Estimates for ideal, clean interfaces

TiAl3(101)/PdGa(100) junction by ML-predicted r2SCAN+rVV10 => work of interfacial separation 2.9 J m⁻²
Si(111)/Ca2ZnN2(110) junction by ML-predicted r2SCAN+rVV10 => work of interfacial separation 2.4 J m⁻²
ScGe(111)/CaMoO4(001) junction by ML-predicted r2SCAN+rVV10 (remark: this method failed a lab check: work of separation) => work of interfacial separation 1.1 J m⁻²
LuIr2(100)/TiSe(10-10) junction by ML-predicted r2SCAN+rVV10 => work of interfacial separation 2.8 J m⁻²
CoSi2(111)/CuAu(001) junction by ML-predicted r2SCAN+rVV10 => work of interfacial separation 3.2 J m⁻²
I41/amd Sn(100) on F-43m YPtSb(110) by ML-predicted r2SCAN+rVV10 (remark: this method failed a lab check: work of separation) => work of interfacial separation 1.4 J m⁻²
Tm(10-11)/SiTe2(0001) junction by ML-predicted r2SCAN+rVV10 => work of interfacial separation 2.8 J m⁻²
Pt(100)/MgPd(111) junction by ML-predicted r2SCAN+rVV10 => work of interfacial separation 3.7 J m⁻²
R-3m BaGeF6(01-12) on F-43m AlAs(110) by ML-predicted r2SCAN+rVV10 => work of interfacial separation 0.5 J m⁻²
CoAl(110) on top of fluorite-structured SrF2(110) by ML-predicted r2SCAN+rVV10 (remark: this method failed a lab check: a work of adhesion's change between two substrates) => work of separation (WoS) 0.5 J m⁻²
Pb(001) on top of Pt-terminated delafossite-structured PtCoO2(0001) by ML-predicted r2SCAN+rVV10 (remark: this method has passed no lab check, and failed one on pairs that react) => work of separation (WoS) 3.4 J m⁻²
Cu3Al(021)/Au(110) junction by ML-predicted r2SCAN+rVV10 => work of interfacial separation 3.1 J m⁻²